# Predictions of a model fitted to DFT for possibly hypothetical materials (not calculations)

[ML-r2SCAN+rVV10 with HSE06 band edges] tetragonal CdZnTe₂(100) [zincblende (110)]/cubic CaSe(100): valence offset (film less substrate) = 0.59 eV
[ML-r²SCAN] orthorhombic Sr₂BeO₃ in No. 64, (110) slab: surface energy = 0.87 J/m²
[ML-r2SCAN with HSE06 band edges] orthorhombic YAgS₂ in No. 19, Sᵢ defect, in the growth environment that most promotes this defect (remark: further charges may be stable): formation energy with Fermi level in mid gap = 0.87 eV
[ML-r2SCAN with HSE06's shift] non-crystalline silicon-phosphorus-sulfur (6 at.% Si, 58 at.% P and 36 at.% S) (remark: a learned potential made the glass; this method failed a lab check): estimated Tauc gap = 2.01 eV
[ML-r²SCAN] Ca2PdSi3 in P6/mmm, Si and Pd on each other's sites, charge: 0: energy to exchange two nearby atoms = 1.06 eV
[ML-r2SCAN+rVV10] Ta-terminated tungsten carbide-type TaN(101̄1) with a Pt(111) overlayer (remark: this method failed a lab check): work of separation = 5.44 J/m²
[ML-HSE] RbGe3P3 in Pbam: estimated band gap = 1.76 eV
[ML-r2SCAN+rVV10] tetragonal FeGeP₂ in No. 122, temperature: 300: mean lattice thermal conductivity with one isotope of each element at 300 K by the Boltzmann equation in r2SCAN = 50 W/(m K)
[ML-r2SCAN with HSE06 band edges] Os/O-terminated diamond(111) contact (remark: this method failed a lab check): electron barrier = 3.60 eV
[ML-r2SCAN with HSE06 band edges] Ca3WO6 in P21/c, interstitial H (remark: further charges may be stable): transition level above valence band (+1/0) = 3.90 eV
[ML-r2SCAN+rVV10 with HSE06 band edges] InTaO₄(010) with a Cr(110) overlayer: electron barrier = 1.14 eV
[ML-r²SCAN] orthorhombic SrTiAl₄ in No. 51: plasma frequency = 2.42 eV
[ML-GGA-PBEsol] hexagonal Hf₅AgIn₃ in No. 193: estimated band gap = 0.00 eV
[ML-r²SCAN] hexagonal Hf₂ZrCu₆ in No. 191, Hf and Zr on each other's sites, charge: 0: energy to exchange two nearby atoms = -0.08 eV
[ML-r2SCAN+rVV10 with HSE06 band edges] monolayer InSe on Mo(111) (remark: this method failed a lab check): electron barrier = 1.00 eV
[ML-r²SCAN] monoclinic SrPtSn₂ in No. 11: energy of formation = -0.79 eV per atom
[ML-r2SCAN with HSE06 band edges] cubic ordered In₀.₁₂₅Ga₀.₈₇₅P in No. 216, Pᵢ defect (remark: further charges may be stable): transition level above valence band (+1/0) = 0.82 eV
[ML-r²SCAN] SrPd2In3 in C2/m: plasma frequency = 3.88 eV
[ML-r²SCAN] orthorhombic Ca₄B₂Au₂O₉ in No. 34: mean electron mass = 0.98 electron masses
[ML-HSE06 + spin-orbit coupling] Zn0.3125Cd0.125Mg0.5625S0.4375Se0.5625/In0.4375Ga0.5625As0.875P0.125 on InP(001) (remark: this method failed a lab check): hole barrier from the first layer into the second = -1.47 eV
[ML-r²SCAN] tetragonal K₂NiH₅ in No. 123: mean electron mass = 0.81 electron masses
[ML-r2SCAN+rVV10] non-crystalline Al₂₇.₈Hf₁₅O₂₈.₆N₂₈.₆ (remark: a learned potential made the glass): formation energy = -2.39 eV/atom
[ML-r2SCAN+rVV10] monoclinic K₃BAs₂ in No. 15, (110) slab, from the bulk band edges: ionization potential = 3.16 eV
[an ML model of the study of adsorption in HSE06 (starting from r2SCAN+rVV10's structures)] triclinic Fe₁₈H₁₃I₂₆ClF₂ in No. 2, (111̄) slab: adsorption energy of CO by HSE06 = -0.40 eV
[ML-r2SCAN+rVV10, quasi-harmonic to first order] cubic ordered CdS₀.₇₅Se₀.₂₅ in No. 215: mean linear thermal expansion at 300 K by r2SCAN = 3.4 10⁻⁶/K
[ML-DD-RSH-CAM] monoclinic Mg₂Hg₂Te₃Se in No. 5, Va_Mg defect (remark: further charges may be stable): transition level above valence band (0/-1) = 0.74 eV
[ML-r2SCAN and r2SCAN+rVV10] BaZrSe3 in I-42m: static permittivity = 57.3
[ML-r2SCAN+rVV10 with HSE06 band edges] L12 TmIn₃(110) on β-Zr₂N₂S(101̄0), coincidence cell 2 (remark: this method failed a lab check; 4f levels left out): electron barrier = -0.04 eV
[ML-SCAN] Ba9InC9N13 in P21/m: estimated band gap = 1.89 eV
[ML-r2SCAN+rVV10] orthorhombic perovskite NdScO₃(100) with a cubic BaF₂(111) overlayer (remark: this method failed a lab check): work of separation = 1.10 J/m²
[ML-HSE] rhombohedral Y₆CrO₁₂ in No. 148, Oᵢ defect (remark: further charges may be stable): transition level above valence band (+1/0) = 0.81 eV
[ML-r²SCAN] tetragonal Mg₆PtIn in No. 139: plasma frequency = 6.35 eV